MgCuP2O7 [P21/c]
functional: ML-r2SCAN and HSE06
electronic permittivity: 2.81

Pr3OClP2 [Pna2_1]
functional: ML-DFT-HSE06
electronic permittivity: 7.55